At the ML-r²SCAN+rVV10 level, amorphous P₃₇Hf₆Se₅₇ (remark: a learned potential made the glass) shows a Young modulus of 17.6 GPa. According to ML-r²SCAN+rVV10, amorphous La44Si39Al17 oxide (remark: a learned potential made the glass) has a Young modulus of 81 GPa. At the ML-r²SCAN+rVV10 level, amorphous 56SiO₂–16TiO₂–15ZnO–13HfO₂ (mol%) (remark: a learned potential made the glass) shows a Young modulus of 77 GPa. According to ML-DFT-r2SCAN, amorphous W₃₉Si₅₀Nb₁₁ (remark: a learned potential made the glass; the modulus is about 15% above a fully relaxed glass's) has a Young modulus of 207 GPa. At the ML-r²SCAN+rVV10 level, amorphous As20Ge32Se48 (remark: a learned potential made the glass) shows a Young modulus of 23.9 GPa. According to ML-r²SCAN+rVV10, amorphous 83HfO₂–11.1B₂O₃–5.8Al₂O₃ (mol%) (remark: a learned potential made the glass) has a Young modulus of 137 GPa. At the ML-r²SCAN+rVV10 level, amorphous Zn68Y19Si13 oxide (remark: a learned potential made the glass) shows a Young modulus of 92 GPa. According to ML-r²SCAN+rVV10, amorphous Al₀.₈₂W₀.₁₈O₁.₄₉₃N₀.₁₈₅ (remark: a learned potential made the glass) has a Young modulus of 135 GPa.